ML estimates for known or invented materials (not first-principles results)

Calculations on Eu₂BrClF₂ [P4mm] with ML-HSE06 yield an ε_∞ of 3.22. Calculations on V7AsO20 [P4/n] with ML-r2SCAN yield an ε_∞ of 6.29. Calculations on YSc4N5 [P-3m1] with ML-r2SCAN yield an ion-clamped dielectric constant (r²SCAN) of 9.9. Calculations on Ba₂ZrAl₂Si₂O₁₁ [P1̄] with ML-HSE06 yield an ε_∞ of 2.93. With ML-r2SCAN and r2SCAN+rVV10, we obtain for CuGe2F6 [P21] an ε_∞ of 2.79. With ML-r2SCAN, we obtain for Cs₂C₂O₄ [Pbam] an ε_∞ of 2.46. With ML-r2SCAN and HSE06, we obtain for BaPb(PO₄)₂ [C2/c] an ε_∞ of 3.08. Calculations on Rb₅Zr₂F₁₃ [C2/m] with ML-r2SCAN yield an ion-clamped dielectric constant (r²SCAN) of 2.10. With ML-HSE06, we obtain for CsAu [I4₁md] an ε_∞ of 4.62. Calculations on Ca₅VO₆ [C2/m] with ML-HSE06 yield an ε_∞ of 3.62. With ML-r2SCAN, we obtain for C₁₂H₂₃Al₂NO [P1̄] an ion-clamped dielectric constant (r²SCAN) of 2.53. With ML-r2SCAN, we obtain for GdB₃O₆ [Pm3̄n] an ε_∞ of 2.81. With ML-HSE06, we obtain for WSi₃₁ [Cm] an ε_∞ of 12.2. With ML-r2SCAN, we obtain for BaZr₂BeO₆ [P1] an ε_∞ of 4.07. With ML-HSE06, we obtain for CuYW₂O₈ [C2/c] an ε_∞ of 5.06. With ML-r2SCAN, we obtain for Ra₃Te₂S₉ [Fd3̄m] an ion-clamped dielectric constant (r²SCAN) of 6.96.